Estimated by a model fitted to DFT

{"formula": "InF₃(0001) on tetragonal ZrO₂(100)", "xc": "surrogate r2SCAN+rVV10", "work of interfacial separation [J m-2]": 1.33}
{"formula": "Ti(0001) bonded to polar orthorhombic hafnia-type ZrO₂(210)", "xc": "surrogate r2SCAN+rVV10", "remark": "this method failed a lab check: a work of adhesion's change between two substrates", "work of separation (WoS) [J m-2]": 2.51}
{"formula": "P4/mmm PdHg(101) on Pmn21 Cu2HgSiS4(010)", "xc": "surrogate r2SCAN+rVV10", "remark": "this method failed a lab check: work of separation", "work of interfacial separation [J m-2]": 0.82}
{"formula": "Pm-3m BaMoO3(110) on Pm-3m NbRh3(100)", "xc": "surrogate r2SCAN+rVV10", "work of interfacial separation [J m-2]": 2.21}